{"compound": "Ag3CuP7", "space_group": "P21/m", "system": "neutral Cu vacancy, Cu-rich", "method": "ML-r2SCAN", "change in net magnetisation [μB]": 0.00}
{"compound": "HfIr3Ga4", "space_group": "P63/m", "system": "neutral Hf vacancy, Hf-rich", "method": "ML-r2SCAN", "change in net magnetisation [μB]": 0.01}
{"compound": "Cu13SiNi3O18", "space_group": "P-421c", "system": "neutral Cu vacancy, Cu-rich", "method": "ML-r2SCAN+U", "change in net magnetisation [μB]": 0.96}
{"compound": "Li2Zn(CO3)2", "space_group": "R-3", "system": "neutral Zn vacancy, Zn-rich", "method": "ML-r2SCAN", "change in net magnetisation [μB]": 1.85}